Machine-learning estimates, not calculations

{"formula": "tetragonal Ba3SiO5(001)/pyrochlore Ca2Ta2O7(100)", "xc": "estimated r²SCAN+rVV10", "work of separation [J/m^2]": 2}
{"formula": "Fm-3m Ca(110) on R-3m KNdTe2(10-14)", "xc": "estimated r²SCAN+rVV10", "remark": "this method failed a lab check: work of separation", "work of separation [J/m^2]": 0.7}
{"formula": "rhombohedral Bi(01-12)/tetragonal SrNb4O6(001)", "xc": "estimated r²SCAN+rVV10", "work of separation [J/m^2]": 0.8}
{"formula": "L12 NbRh3(100)/hexagonal HfB2(0001)", "xc": "estimated r²SCAN+rVV10", "work of separation [J/m^2]": 6.3}
{"formula": "rhombohedral TlErS2(0001)/HfO2(010) (Pbca)", "xc": "estimated r²SCAN+rVV10", "work of separation [J/m^2]": 0.3}
{"formula": "pyrite-type PdSb2(110)/tetragonal Ni3P(100)", "xc": "estimated r²SCAN+rVV10", "work of separation [J/m^2]": 2.3}
{"formula": "MAX-phase Ti2AlN(0001)/hexagonal NaO(0001)", "xc": "estimated r²SCAN+rVV10", "remark": "this method failed a lab check: work of separation", "work of separation [J/m^2]": 2.9}
{"formula": "hexagonal Dy(0001)/cubic Yb(100)", "xc": "estimated r²SCAN+rVV10", "work of separation [J/m^2]": 1.7}
{"formula": "orthorhombic SrSn(010)/SiO2(101) (I-42d)", "xc": "estimated r²SCAN+rVV10", "remark": "this method failed a lab check: work of separation", "work of separation [J/m^2]": 1.9}
{"formula": "tetragonal FePd(101)/hexagonal YGa2(11-20)", "xc": "estimated r²SCAN+rVV10", "work of separation [J/m^2]": 3}
{"formula": "Al-terminated Ti2AlN(0001)–CuAu(101) interface", "xc": "estimated r²SCAN+rVV10", "remark": "this method has passed no lab check, and failed one on pairs that react", "work of separation [J/m^2]": 3.1}
{"formula": "orthorhombic Cu2GeTe3(010)/tetragonal V8N(100)", "xc": "estimated r²SCAN+rVV10", "work of separation [J/m^2]": 2.6}
{"formula": "CaMoO4(112)–Zn(0001) interface", "xc": "estimated r²SCAN+rVV10", "remark": "this method failed a lab check: a work of adhesion's change between two substrates", "work of separation [J/m^2]": 0.4}
{"formula": "Fm-3m Cu(110) on R-3m Sb2Te3(0001)", "xc": "estimated r²SCAN+rVV10", "remark": "this method failed a lab check: work of separation", "work of separation [J/m^2]": 1.3}
{"formula": "P6/mmm FeSn(0001) on P63/mmc VP(10-10)", "xc": "estimated r²SCAN+rVV10", "work of separation [J/m^2]": 3.1}
{"formula": "rock-salt TbAs(100)/bcc Mo(110)", "xc": "estimated r²SCAN+rVV10", "work of separation [J/m^2]": 2.6}